- HfTiAs in P6_3/mmc, #194: ML-r2SCAN plasma frequency 3.1 eV
- Y2NiAl7 in Pmna, #53: ML-r2SCAN plasma frequency 3.1 eV
- MgIn7Ga4Fe3Sn2 in I4/mmm, #139: ML-r2SCAN plasma frequency 3.1 eV
- Sr4In12Pd3Rh in P-1, #2: ML-r2SCAN plasma frequency 3.3 eV
- AgPuHfN4 in Imma, #74: ML-r2SCAN plasma frequency 1.0 eV
- SrMg4In2Ru in Pm, #6: ML-r2SCAN plasma frequency 3.5 eV
- Zr8Ga in Pbcn, #60: ML-r2SCAN plasma frequency 2.4 eV
- Mo3Fe8Ru in P3m1, #156: ML-r2SCAN plasma frequency 2.4 eV
- YNb3C3 in R3m, #160: ML-r2SCAN plasma frequency 2.3 eV
- LaAu2Ge3 in I4/mmm, #139: ML-r2SCAN plasma frequency 3.9 eV
- Y3CrPd12 in P4/mmm: ML-r2SCAN plasma frequency 3.3 eV
- SrMg3Cu in R-3m, #166: ML-r2SCAN plasma frequency 4.5 eV
- V5Mg2Ir in I4/mmm, #139: ML-r2SCAN plasma frequency 2.9 eV
- Sc16TiMn8Pt3 in I-4m2, #119: ML-r2SCAN plasma frequency 1.4 eV
- Al6Cu13Pd7 in Pc, #7: ML-r2SCAN plasma frequency 5.2 eV
- MgTi3N4 in Pm-3m: ML-r²SCAN, from the Fermi surface mean plasma frequency 5.6 eV
- ZrSe in Pmma, #51: ML-PBEsol, from the Fermi surface mean plasma frequency 2.1 eV
- ScCo5P3 in Cm, #8: ML-r2SCAN plasma frequency 1.6 eV
- BaCoAl4Si2 in P4/mmm, #123: ML-r2SCAN plasma frequency 3.2 eV
- Ga2FeNi5SnPt3 in P4/nmm, #129: ML-r2SCAN plasma frequency 2.9 eV
- TiPtPdZn in F-43m, #216: ML-r2SCAN plasma frequency 4.5 eV
- NbVW2Se8 in P-3m1, #164: ML-r²SCAN+D4, from the Fermi surface mean plasma frequency 1.1 eV
- Tb2Fe2Ge2C in C2/m, #12: ML-r2SCAN plasma frequency 1.5 eV
- La3Y3Rh8W8 in I-43m, #217: ML-r2SCAN plasma frequency 2.2 eV
- La2CoNb3Si4 in P-4m2, #115: ML-r2SCAN plasma frequency 2.3 eV
- BaSrInSi in R3m: ML-r²SCAN+rVV10 plasma frequency 2.0 eV
- Zn2SiAs3 in Imm2: ML-r2SCAN plasma frequency 3.5 eV
- Cr3Pt5 in R-3m, #166: ML-r2SCAN plasma frequency 3.3 eV
- Ni2AgSnGe3 in C2/m, #12: ML-r2SCAN plasma frequency 4.6 eV
- ZrNb2H6 in Immm: ML-r²SCAN+rVV10, from the Fermi surface mean plasma frequency 4.3 eV
- La6NiZn5 in Immm, #71: ML-r2SCAN plasma frequency 3.2 eV
- Ga3SiNi6Ge2 in P6_3/m, #176: ML-r2SCAN plasma frequency 4.1 eV